Output of a DFT surrogate for materials that may not exist.

* Ti in P63/mmc, dilute Mn solute: ML-DFT (r2SCAN) heat of solution from its element 0.12 eV
* Na₂Si₂S₅ in Cmcm, No. 63: ML-r²SCAN+rVV10 (remark: without LO-TO splitting) highest zone-center phonon 629 cm⁻¹
* amorphous Ta63Hf22W15 oxide: ML-r²SCAN+rVV10 (remark: a learned potential made the glass) density 7.42 g/cm³
* calcium chromite in P2₁/m, No. 11: ML-hybrid DFT (HSE06) electronic permittivity 4.07
* ScSeF (101) in P4₂/mmc, No. 131: ML-DFT (r2SCAN) ionization energy 6.09 eV
* W₂SnSe₆ in P1̄, No. 2, neutral vacancy on the selenium sublattice (V_Se), Se-rich: ML-r²SCAN+rVV10 formation energy 2.26 eV
* anhydrous cesium alum (011̄1) in P3̄m1, No. 164: ML-r²SCAN+rVV10 surface energy 0.46 J/m²
* MoN deposited on H-terminated diamond(100): ML-r²SCAN with HSE06 band edges (remark: this method failed a lab check) electron barrier 4.83 eV
* interface of β-Al₀.₅In₀.₂₅Ga₁.₂₅O₃ with β-Al₀.₇₅In₀.₂₅GaO₃ grown on β-Ga₂O₃(010): an ML model of a dielectric-dependent hybrid with spin–orbit coupling (remark: this method failed a lab check) hole barrier from the first layer into the second 0.08 eV
* ZnTiVP₃O₁₂ in Cc, No. 9: ML-r²SCAN+U shear modulus 54 GPa
* TaO₂F₅ in Imm2, No. 44: ML-r²SCAN+rVV10 hole mass 16.2 m_e
* Ru₃Fe₃GdCaC₂ in P4/mmm, No. 123: ML-DFT (r2SCAN) formation energy -0.07 eV per atom
* HfN(100)/single-layer WSSe (S side down) junction: ML-r²SCAN+rVV10 unrelaxed work of separation 1.42 J/m²
* MnSbPO₆H₂ in Pm, No. 6: ML-r²SCAN+U electron effective mass 1.15 electron masses
* NbIr₃(111) [Pm3̄m] on WC(112̄0) [P6̄m2]: ML-r²SCAN+rVV10 (remark: this method failed a lab check) work of separation 5.53 J/m²
* RuSc₃Si₃ in C2/m, No. 12: ML-DFT (r2SCAN) bulk modulus 125 GPa
* MoMg₃O₆ in R3̄, No. 148: ML-DD-r²SCANH with spin-orbit coupling estimated band gap 4.80 eV
* Ga₇IrSi₈ in P1̄, No. 2, interchange of one Ir atom and one Ga atom, charge: 0: ML-DFT (r2SCAN) energy to exchange two nearby atoms 1.80 eV
* GaBeSiP₃ in P1̄, No. 2: ML-DFT (r2SCAN) electron effective mass 0.43 electron masses
* Co₂OF₃ in Amm2, No. 38: ML-hybrid DFT (HSE06) electronic permittivity 3.57
* O₈Ga (213̄1) in R3̄, No. 148: ML-DFT (r2SCAN) work function 5.39 eV
* Ag₃Ti₂KF₁₅ in P1̄, No. 2: ML-hybrid DFT (HSE06) electronic permittivity 2.74
* Ag₂F(101̄0) [P3̄m1] on top of GaN(112̄0) [P6₃mc]: ML-r²SCAN+rVV10 with HSE06 band edges (remark: this method failed a lab check) electron barrier 1.86 eV
* crystalline Mo3Ir on amorphous Al2O3: ML-DFT (r2SCAN) (remark: a learned potential made the glass) unrelaxed work of separation 2.46 J/m²
* Zn(0001) on top of TiO₂(110) (rutile type): ML-r²SCAN+rVV10 with HSE06 band edges electron barrier 0.50 eV
* Ca₂La₃Sn₆TeRh₂ in C2/c, No. 15: ML-DFT (r2SCAN) formation energy -0.94 eV per atom
* monolayer ZrNCl on Nb(110): ML-r²SCAN+rVV10 unrelaxed work of separation 0.78 J/m²
* Co₇Mn₃Si₂ (101) in Immm, No. 71: ML-DFT (r2SCAN) work function 4.23 eV
* interface of β-Al₀.₂₅Ga₁.₇₅O₃ with β-Al₁.₂₅In₀.₂₅Ga₀.₅O₃ grown on β-Al₀.₂₅In₀.₂₅Ga₁.₅O₃(010): an ML model of a dielectric-dependent hybrid with spin–orbit coupling (remark: this method failed a lab check) electron barrier from the first layer into the second 0.51 eV
* Ca2CdBiSb in Cmc21: ML-DFT (r2SCAN) mean lattice thermal conductivity with one isotope of each element at 300 K by the Boltzmann equation in r2SCAN 0.98 W/(m K)
* amorphous As50Ta50 oxynitride with 23% N: an ML model of a learned potential density 5.67 g/cm³
* R-3m CaCN2(11-20) on P-3m1 Hf2N2S(0001): ML-r²SCAN+rVV10 with HSE06 band edges valence offset (film less substrate) -1.14 eV